CuPd(110) bonded to KBr(001) by ML-r2SCAN+rVV10 (remark: this method failed a lab check) -> work of separation 0.58 J/m²